# Values estimated by a neural network for real and hypothetical materials (not first-principles results)

According to ML-r2SCAN+U and PBEsol+U, V₂O(PO₄) (C2/c, No. 15) has an optical permittivity ε_opt of 5.37.